Compound, Symmetry, Case, Theory, Result
natisite-type lithium titanium silicate, -, -, ML-r2SCAN meta-GGA, effective mass (holes) 1.8 m₀
VHfCaO₅, "C2/c, #15", -, ML-r2SCAN+U, effective mass (holes) 5 m₀
LiGe₂Bi₂SbTe₅, "Cm, #8", carriers: holes, "ML-HSE06 with spin-orbit coupling where it matters, averaged at 300 K, over all directions", avg. mh* at the HSE06 level 0.16 m₀
NaHgBrF, Cm, -, ML-r2SCAN+rVV10, effective mass (holes) 1.6 m₀
Rb3CdZn2F9, P-3m1, -, ML-r2SCAN meta-GGA, effective mass (holes) 1.6 m₀
NaPaAs2, R-3m, -, ML-r2SCAN+rVV10, effective mass (holes) 1.5 m₀
IrSO4, Cc, -, ML-r2SCAN+U, effective mass (holes) 3.1 m₀
V₂TiSr₂GeP₂O₁₆, "C2/c, #15", -, ML-r2SCAN meta-GGA, effective mass (holes) 7 m₀
In₄ZnMg₂Te₂S₇, "F-43m, #216", -, ML-r2SCAN+rVV10, effective mass (holes) 1.1 m₀
BaMg2In2O6, P3121, -, ML-r2SCAN meta-GGA, effective mass (holes) 4 m₀
AgAsH₂SeI₄, "Pmma, #51", -, ML-r2SCAN+rVV10, effective mass (holes) 0.8 m₀
Ba2CoF8, C2/m, -, ML-r2SCAN+U, effective mass (holes) 9 m₀
Tc₂Sc₂Rb₂I₂Cl₇, "C2/c, #15", -, ML-r2SCAN+rVV10, effective mass (holes) 6 m₀
Hf3SiSn2S5O7, P-1, -, ML-r2SCAN+rVV10, effective mass (holes) 2.1 m₀
Na₁₆Ce₉O₂₇, "Cm, #8", -, ML-r2SCAN meta-GGA, effective mass (holes) 12 m₀
Sn₃MgBr₈, "R-3m, #166", -, ML-r2SCAN+rVV10, effective mass (holes) 1.5 m₀
TiGaSbO₆, "P-42₁m, #113", -, ML-r2SCAN meta-GGA, effective mass (holes) 1.9 m₀
C₁₃H₁₃BrO₃S, "P-1, #2", -, ML-r2SCAN+rVV10, effective mass (holes) 9 m₀
V₂ZrO₄, "C2/m, #12", -, ML-HSE06 hybrid DFT, effective mass (holes) 4 m₀
Pt₁₄Bi₇Fe₂In₇AlNb₁₅, "I-42d, #122", -, ML-r2SCAN meta-GGA, effective mass (holes) 1.6 m₀
NpBa₂F₈, "C2/m, #12", -, ML-r2SCAN meta-GGA, effective mass (holes) 48 m₀
KNa₂RbH₄, "Cm, #8", -, ML-r2SCAN meta-GGA, effective mass (holes) 3.1 m₀
Ca5Sb2As2, Cmce, -, ML-r2SCAN+rVV10, effective mass (holes) 0.6 m₀
K₆TeO₆, "R-3, #148", -, ML-r2SCAN meta-GGA, effective mass (holes) 17 m₀